Estimates, from a fitted model

ML-estimated band gap [electronvolts]
ZnNbSe₃ 1.0
FeSrSe₂O₆ 2.7
Ge28H18Cl2O2 1.9
Co₄Ca₂Ba₂O₁₀ (P2₁/c, no. 14) 1.0
Hg₃K₂S₄ 2.5
IrTiAs (F4̄3m, no. 216) 1.8
NaSbH₄O₅ 4.5
GaZnAsS 2.1